Surrogate-model predictions

Formula  Theory  Remark  Ideal work of separation [J/m^2]
Cr(110)/SrVO3(110) stack  ML-estimated r²SCAN+rVV10  this method has passed no lab check, and failed one on pairs that react  2.36
tetragonal BaTe2(112)/cubic CuBr(110) stack  ML-estimated r²SCAN+rVV10  -  0.64
tetragonal Ti5Si4(100)/β-YSF(0001) stack  ML-estimated r²SCAN+rVV10  this method failed a lab check: work of separation  1.33
tetragonal Nb5Se4(110)/rhombohedral AlF3(10-14) stack  ML-estimated r²SCAN+rVV10  this method failed a lab check: work of separation  0.56
Zn(0001)/B-terminated AlB2(0001) stack  ML-estimated r²SCAN+rVV10  this method has passed no lab check, and failed one on pairs that react  1.52
Cmcm V2B3(010) on Im-3m Cr(100)  ML-estimated r²SCAN+rVV10  -  6.62
cubic MgAg(100)/bcc Nb(111) stack  ML-estimated r²SCAN+rVV10  -  2.8
marcasite-type NiSb2(010)/rhombohedral Y2C(10-14) stack  ML-estimated r²SCAN+rVV10  -  2.14
cubic ZnSe(111)A/rhombohedral NaTmS2(0001) stack  ML-estimated r²SCAN+rVV10  -  0.59
Cu(001)/Ta2O5(110) stack  ML-estimated r²SCAN+rVV10  this method failed a lab check: a work of adhesion's change between two substrates  1.09
1T'-MoTe2(001)/cubic InSb(110) stack  ML-estimated r²SCAN+rVV10  this method failed a lab check: work of separation  0.3
P-4m2 AlInP2(100) [zincblende (110)] on Fm-3m Mg2Ge(111)  ML-estimated r²SCAN+rVV10  -  0.88
SiO2(001) [P4_12_12]/rhombohedral InF3(10-14) stack  ML-estimated r²SCAN+rVV10  -  2.36
P63/mmc Re(0001) on P63mc CdS(11-20)  ML-estimated r²SCAN+rVV10  this method failed a lab check: work of separation  1.96
hexagonal NbN(10-10)/rutile RuO2(110) stack  ML-estimated r²SCAN+rVV10  -  1.55
cubic GaP(110)/tetragonal ThOS(001) stack  ML-estimated r²SCAN+rVV10  -  0.42
β-Ta2N(0001)/tetragonal CoPt(001) stack  ML-estimated r²SCAN+rVV10  -  6.46
cubic TiN(100)/hexagonal CrSb(10-10) stack  ML-estimated r²SCAN+rVV10  -  0.66
Cmcm CaTi2O4(021) on Pm-3m TiRe(110)  ML-estimated r²SCAN+rVV10  -  3.89
fcc Au(111)/rhombohedral Bi(01-12) stack  ML-estimated r²SCAN+rVV10  -  1.37
Be(0001)/GaN(10−10) stack  ML-estimated r²SCAN+rVV10  this method failed its lab check  1.92
P6/mmm YSi2(10-10) on P63/mmc Ti(0001)  ML-estimated r²SCAN+rVV10  -  3.84
Fm-3m CoSi2(111) on Fm-3m Yb(111)  ML-estimated r²SCAN+rVV10  -  3.28
hexagonal Mg(10-10)/monoclinic InTaO4(110) stack  ML-estimated r²SCAN+rVV10  this method failed a lab check: work of separation  2.1